Surrogate-model predictions

Ca4Bi2O(001) [I4/mmm] covered by GaSe(0001) [P6_3/mmc]; ML-r2SCAN+rVV10; work of separation 0.32 J/m2